ZrB2/Ge(110) by ML-r2SCAN with HSE06 band edges (remark: this method failed a lab check) -> ΦBn 0.47 eV
YC2 on Si(111) by ML-r2SCAN with HSE06 band edges (remark: this method failed a lab check) -> ΦBn 0.40 eV
ScPd/H-terminated diamond(111) by ML-r2SCAN with HSE06 band edges (remark: this method failed a lab check) -> ΦBn 4.31 eV
LaRh3/c-BN(110) by ML-r2SCAN with HSE06 band edges (remark: this method failed a lab check) -> ΦBn 2.31 eV